Estimated by a model fitted to DFT

R-3m Al4C3(0001) on F-43m CuI(111)A
functional: ML-r2SCAN+rVV10
work of separation: 0.41 J/m2

I4/mmm In(110) on P-3m1 Er2O2Se(01-11)
functional: ML-r2SCAN+rVV10
remark: this method failed a lab check: work of separation
work of separation: 0.64 J/m2

YCuO₂ (101̄0) with a cubic ZnS (110) overlayer
functional: ML-r2SCAN+rVV10
work of separation: 0.75 J/m2

Pt₂Ge (101̄0) with a LaCuO₃ (011̄2) overlayer
functional: ML-r2SCAN+rVV10
work of separation: 2.56 J/m2

CaAg (010) with a CuAu (110) overlayer
functional: ML-r2SCAN+rVV10
work of separation: 2.21 J/m2

LaSF (101) with a PrMg (100) overlayer
functional: ML-r2SCAN+rVV10
remark: this method failed a lab check: work of separation
work of separation: 1.74 J/m2

ScGe (010) with a NiMnSb (110) overlayer
functional: ML-r2SCAN+rVV10
work of separation: 2.09 J/m2

Os (0001) with a Hf₂S (0001) overlayer
functional: ML-r2SCAN+rVV10
work of separation: 5.45 J/m2

CoAl (110) with an YSi (001) overlayer
functional: ML-r2SCAN+rVV10
work of separation: 2.71 J/m2

Cmcm ZrTe5(010) on Im-3m Nb(111)
functional: ML-r2SCAN+rVV10
work of separation: 2.16 J/m2

Fm-3m Ag(100) on Fddd Ag2SeO4(001)
functional: ML-r2SCAN+rVV10
remark: this method failed a lab check: work of separation
work of separation: 1.22 J/m2

RuAs₂ (010) with a Fe₄N (111) overlayer
functional: ML-r2SCAN+rVV10
remark: this method failed a lab check: work of separation
work of separation: 3.1 J/m2

LaOBr (001) with a TiAl (110) overlayer
functional: ML-r2SCAN+rVV10
remark: this method failed a lab check: work of separation
work of separation: 0.7 J/m2

YNiSb (110) with a SrCN₂ (011̄2) overlayer
functional: ML-r2SCAN+rVV10
work of separation: 1.06 J/m2

Fddd Ag2SeO4(011) on Fm-3m LiI(110)
functional: ML-r2SCAN+rVV10
work of separation: 0.94 J/m2

AuZn (110) with a Be (0001) overlayer
functional: ML-r2SCAN+rVV10
work of separation: 2.3 J/m2

YOF (0001) (rhombohedral oxyfluoride type)–Ag (111) interface
functional: ML-r2SCAN+rVV10
remark: this method failed a lab check: a work of adhesion's change between two substrates
work of separation: 0.46 J/m2

SiO₂ (100) (I4̄2d) with a NiAl (110) overlayer
functional: ML-r2SCAN+rVV10
remark: this method failed a lab check: work of separation
work of separation: 2.16 J/m2

Ca₄As₂O (101) with a MgAg (111) overlayer
functional: ML-r2SCAN+rVV10
remark: this method failed a lab check: work of separation
work of separation: 1.33 J/m2

Im-3m Mo(100) on Fm-3m RbBr(100)
functional: ML-r2SCAN+rVV10
remark: this method failed a lab check: work of separation
work of separation: 0.45 J/m2

CuAl₂ (110) with an YCu₅ (101̄0) overlayer
functional: ML-r2SCAN+rVV10
work of separation: 2.79 J/m2

PtGe (001) with a FeAl₃Si₂ (100) overlayer
functional: ML-r2SCAN+rVV10
work of separation: 2.25 J/m2

YScO₃ (001) with a LaRhO₃ (001) overlayer
functional: ML-r2SCAN+rVV10
work of separation: 3.57 J/m2

VSi-ended V₃Si (001) (A15 type)–Zr (0001) interface
functional: ML-r2SCAN+rVV10
remark: this method has passed no lab check, and failed one on pairs that react
work of separation: 4.23 J/m2